Surrogate-model predictions

When Ge on Si's site next to Pt on C's site in 4H-SiC in P63mc is calculated with ML-predicted HSE06, the neutral binding energy is 0.18 eV.